Surrogate-model predictions

surrogate r²SCAN+rVV10 predicts that P63/mmc Zn(10-10) on Fd-3m LaNi2(110) has a work of interfacial separation of 2.65 J/m². surrogate r²SCAN+rVV10 gives the Hf (0001)/SiC (110) (zinc blende structure) interface (remark: this method failed its lab check) a work of separation (WoS) of 4.1 J/m².